Estimated by a model fitted to DFT

the SnS (100)/AlSb (111)A interface was studied in ML-r²SCAN+rVV10, where its interface separation energy equals 0.47 J m⁻².